Estimates, from a fitted model

# ML-estimated total thermal conductivity [W/(m K)]; ML-estimated Debye characteristic temperature [K]
La$_{4}$BiRh$_{4}$ is 9 187
RuSi$_{2}$ is 17 600
SrCl$_{1.88}$F$_{0.12}$ is 1.5 253
Li2MgSi is 3.8 566
AgZr2(PO4)3 is 2.7 465
LiPWO6 is 3.8 437
Mg2P1.84As0.16O7 is 4.1 679
NbCuGe (F-43m) is 9 383
MnSi$_{2}$ is 10 729
HgBr$_{0.4}$Cl$_{0.6}$ is 0.44 113
Na$_{3}$InSb$_{1.94}$As$_{0.06}$ is 1.0 199
SrEr4Si5O17 is 2.5 484
Nb$_{3}$In$_{2}$Ge$_{2}$Se$_{6}$S$_{6}$ is 1.2 233
Ge2P3S3Ta3Te4 is 1.6 217
NaGd(MoO$_{4}$)$_{2}$ is 2.7 333
cubic SeZnBi (F$\bar{4}$3m) is 1.7 164
Ce$_{2}$EuO$_{4}$ is 2.4 343
La$_{0.42}$Lu$_{0.58}$As is 2.5 282
CsVH$_{2}$O$_{2}$ is 1.3 260
Cs$_{3}$Er$_{2}$I$_{6}$Cl$_{3}$ is 0.42 119
Na$_{9}$Nd$_{3}$Tl$_{2}$SnF$_{24}$ is 0.9 300
FeCu$_{16}$Sn$_{6}$Te$_{21}$Se$_{2}$ is 2.0 203
KAgTi$_{2}$O$_{6}$ is 2.7 440
Tl$_{2}$Se$_{3}$ is 0.54 125
PrGa$_{4}$P is 15 298
monoclinic RbLu(WO$_{4}$)$_{2}$ (C2/c) is 2.8 291
DyFe4Si12 (Im-3) is 7.2 657
tetragonal SrCr$_{2}$P$_{2}$ (I4/mmm) is 18 345
SrCdS2 is 1.8 273
trigonal Sr(KO)$_{2}$ (P$\bar{3}$m1) is 3.1 328
InGeSe$_{2}$ is 1.5 197
Li7CeSi2Sb2P4 is 2.1 346